Surrogate-model predictions

Si-I, nearest-neighbour pair of substitutional Ag on the Si site and Sb occupying one Si site | ML-estimated HSE06 | binding energy associated with Ag_Si(-2) + Sb_Si(+1) → Ag_Si–Sb_Si(-1): 1.09 eV
monoclinic ZrO2 (P21/c), H_i-N_i complex | estimated HSE06 | neutral binding energy: 3.45 eV
θ-Al2O3, Li on Al's site next to a vacancy of Al | surrogate HSE06 | binding energy (positive if they attract) (Li_Al(+1) + v_Al(+1) → Li_Al–v_Al(+2)): 0.55 eV
4H-SiC, Au on Si's site next to Mn on C's site | ML-estimated HSE06 | binding energy at E_F = the conduction band's bottom: 1.04 eV